an Ag4InSb(110) slab [F-43m, #216] was studied in ML-r²SCAN, where its vacuum work function equals 4.22 eV.

a HfRuIn5(101) slab [P4/mmm, #123] was studied in ML-r²SCAN, where its γ_surf equals 0.97 J/m2.

rubidium tetrathioarsenate [Pnma, #62] was studied in ML-r2SCAN+rVV10 (remark: without LO-TO splitting), where its highest optical phonon frequency at Γ equals 430 1/cm.

ZrCu6Be6 [Immm, #71] was studied in ML-r²SCAN, where its bare plasma frequency ω_pl equals 4.66 eV.

Zr2Ni on ZnO(000-1) was studied in ML-r²SCAN, where its specific interfacial energy equals -5.59 J/m2.

Within ML-GGA-PBEsol, Sr2Al5Ga2Si5 [R-3m] is found to have a predicted energy gap of 0.00 eV.

Zn(0001) bonded to HfO2(−111) (baddeleyite structure) was studied in ML-r2SCAN+rVV10 with HSE06 band edges, where its n-type SBH equals 1.61 eV.

monoclinic Bi2Se3O10(100) with a tetragonal BaWO4(001) overlayer was studied in ML-r2SCAN+rVV10 with HSE06 band edges, where its valence band step from Bi2Se3O10 to BaWO4 equals 0.18 eV.

Within an ML model of a dielectric-dependent hybrid + spin-orbit coupling, the Ba0.5Sr0.5Sn0.5Ge0.5O3/SrZr0.75Hf0.25O3 heterojunction grown on NdScO3(001) (remark: this method failed a lab check) is found to have a valence band step from SrZr0.75Hf0.25O3 to Ba0.5Sr0.5Sn0.5Ge0.5O3 of 0.24 eV.

Within ML-r²SCAN, the (111) surface of ZnAl2SnP4 [I-42m] is found to have an ionisation energy of 5.54 eV.

SrCaBN2F [Pnma] was studied in ML-r²SCAN, where its rigidity modulus equals 28.7 GPa.

Within ML-r2SCAN with HSE06 band edges, Cd-site Li (Li_Cd) in Cu2CdSnSe2S2 [C2, #5] (remark: further charges may be stable) is found to have a (0/1−) level relative to the valence band maximum of 0.03 eV.

O vacancy (Vac_O) diffusion in SrSn(BO3)2 [R-3, #148] (ion charge: -2, path: the easiest) was studied in ML-r2SCAN on a learned potential's paths, where its diffusion energy barrier equals 0.85 eV.

C8H16CuN8Pt [P21, #4] was studied in ML-r2SCAN+rVV10, where its predicted energy gap equals 1.60 eV.

amorphous Mo79Ge15Ba6 oxide was studied in ML-r2SCAN+rVV10 (remark: a learned potential made the glass), where its tensile modulus equals 39.6 GPa.

the Sn(101)–1L-α-In2Se3 (tetrahedral In down) interface was studied in ML-r2SCAN+rVV10, where its work of adhesion W_adh for rigid separation equals 0.28 J/m2.

Within ML-r2SCAN+rVV10, CrNb2Mo2O14 [Cm, #8] is found to have an electron effective mass m* of 1.85 m_e.

a Ti4CoMn3(10-17) slab [R-3m, #166] was studied in ML-r²SCAN, where its vacuum work function equals 3.82 eV.

ScAlGe9Bi7Te21 [P1] was studied in ML-r2SCAN+rVV10, where its incompressibility equals 28.1 GPa.

S vacancy (Vac_S) diffusion in arsenic(III) sulfide [R-3m, #166] (ion charge: -2, path: the easiest) was studied in ML-r2SCAN+rVV10 on a learned potential's paths, where its diffusion energy barrier equals 0.63 eV.

TiNiSi2Sb2 [P4mm, #99] was studied in ML-r²SCAN, where its incompressibility equals 114 GPa.

the N impurity in Cu at T = 900 K was studied in ML-r²SCAN, where its intergranular segregation free energy equals -0.56 eV.

bilayer MoPdSO6 was studied in ML-r2SCAN+rVV10 (remark: this method failed a lab check), where its work of separation W_sep equals 0.391 J/m2.

LuSc3(BO3)4 [P-1, #2] was studied in ML-r²SCAN, where its predicted energy gap equals 4.89 eV.

Within ML-r2SCAN with HSE06 band edges, a native F interstitial (F_i) in TiSiOF6 [Cc, #9] (at the chemical potential limit most favorable to the defect) (remark: further charges may be stable) is found to have an energy of defect formation with the Fermi level at the gap centre of 2.25 eV.

CsNa2Ge2Cl7 [C2/m, #12] was studied in ML-r2SCAN+rVV10, where its hole eff. mass equals 0.39 m_e.

glassy SiBCN (atomic ratio Si:B:C:N = 27:43:8:22, mass density 2.659 g cm⁻³) was studied in ML-r²SCAN (remark: a learned potential made the glass), where its static dielectric constant equals 15.3.

Within ML-r²SCAN, Zr5Ti4Ag [P4/mmm] is found to have a bare plasma frequency ω_pl of 2.60 eV.

Ca5Mn3O13 [P1, #1] was studied in ML-r2SCAN+U, where its electron effective mass m* equals 16.3 m_e.

Within ML-r2SCAN+rVV10, SrAgInTe3 [P21/m] is found to have an electron effective mass m* of 0.28 m_e.

Al on Zn's site in ZnSiAsP [I212121] was studied in ML-r2SCAN with HSE06 band edges (remark: further charges may be stable), where its (1+/0) level relative to the valence band maximum equals 1.76 eV.

ScBiSnS5 [P2/m, #10] was studied in ML-r2SCAN+rVV10, where its E_f equals -0.95 eV atom⁻¹.